Output of a DFT surrogate for known or invented materials.

[ML-DFT-HSE06] half-Heusler TaIrGe: estimated least direct gap = 2.43 eV
[ML-r²SCAN+U and HSE06] NiLaFeWO6 [P1]: largest longitudinal g = 15 mV m/N